Q: What does ML-DFT-r2SCAN give for the crystalline AlV–a-HfO<sub>2</sub> interface (remark: a learned potential made the glass)?
A: The rigid work of separation is 2.51 J/m².

Task: estimate the ML-DFT-r2SCAN result for CaIn on amorphous ZrO2 with 2 O/nm² between them (remark: a learned potential made the glass).
Answer: rigid work of separation 3.15 J/m²